Estimates for ideal, clean interfaces

ML-predicted r²SCAN+rVV10 predicts that Y3Ge4(001) on top of SrMg(100) has a work of separation of 1.7 J/m².
ML-predicted r²SCAN+rVV10 predicts that a film of NiAl(110) on SiC(10−10) (4H structure) (remark: this method failed its lab check) has a work of separation of 2.6 J/m².
ML-predicted r²SCAN+rVV10 predicts that Co(0001) on HfSi(210) (FeB structure) (remark: this method has passed no lab check, and failed one on pairs that react) has a work of separation of 3.8 J/m².
ML-predicted r²SCAN+rVV10 predicts that hexagonal YSi2(10-11) on top of ZrTe5(021) has a work of separation of 0.7 J/m².
ML-predicted r²SCAN+rVV10 predicts that HfH2(112) on top of Nb(100) has a work of separation of 3.5 J/m².
ML-predicted r²SCAN+rVV10 predicts that Re(0001) on O-ended PtCoO2(0001) (delafossite structure) (remark: this method has passed no lab check, and failed one on pairs that react) has a work of separation of 3.8 J/m².
ML-predicted r²SCAN+rVV10 predicts that RhTe(10-10) on top of cubic CdS(100) (remark: this method failed a lab check: work of separation) has a work of separation of 1 J/m².
ML-predicted r²SCAN+rVV10 predicts that Cu2S(102) on top of Ge(111) has a work of separation of 1.4 J/m².
ML-predicted r²SCAN+rVV10 predicts that F-43m YNiSb(110) on Cmce P(010) has a work of separation of 1.2 J/m².
ML-predicted r²SCAN+rVV10 gives InGaN2(110) [wurtzite (10-10)] on top of Li2O(111) a work of separation of 1.5 J/m².
ML-predicted r²SCAN+rVV10 gives Sn(101) on top of Cu(111) a work of separation of 2.1 J/m².
ML-predicted r²SCAN+rVV10 gives TiW(100) [bcc (100)] on top of CoSi(111) a work of separation of 4.8 J/m².
ML-predicted r²SCAN+rVV10 predicts that Pd2Ge(11-21) on top of PbO(100) (remark: this method failed a lab check: work of separation) has a work of separation of 0.7 J/m².
ML-predicted r²SCAN+rVV10 gives Zr2Si(211) on top of VN(100) a work of separation of 2.8 J/m².
ML-predicted r²SCAN+rVV10 gives I41/amd CaCrO4(110) on Pna21 ZnGeN2(100) a work of separation of 0.9 J/m².
ML-predicted r²SCAN+rVV10 gives R-3m Sb(01-15) on R-3 BaSnF6(11-20) (remark: this method failed a lab check: work of separation) a work of separation of 0.2 J/m².